Learned estimates of DFT results for materials that may not exist (not simulated directly).

Formula & Space group & Theory & Effective mass of electrons [mₑ] \\
\hline
NaBiSe2 & R-3m & ML-r2SCAN+rVV10 & 0.21 \\
ordered TlSBr$_{0.5}$Cl$_{0.5}$ & Cm & ML-r2SCAN+rVV10 & 0.5 \\
CaGa$_{2}$HfO$_{6}$ & R3 & ML-r2SCAN & 0.4 \\
Bi3Mg2Nb3O14 & R-3m & ML-r2SCAN & 0.9 \\
Ba$_{2}$Sr$_{4}$Ag$_{3}$Au$_{3}$Se$_{12}$ & C2/m & ML-r2SCAN & 0.5 \\
Rb2SiTe3 & C2/m & ML-r2SCAN+rVV10 & 0.8 \\
KNaFeBr$_{4}$ & P2$_{1}$ & ML-r2SCAN+U+rVV10 & 29 \\
SrTa$_{2}$AsRhO$_{9}$ & P$\bar{3}$m1 & ML-r2SCAN & 2.1 \\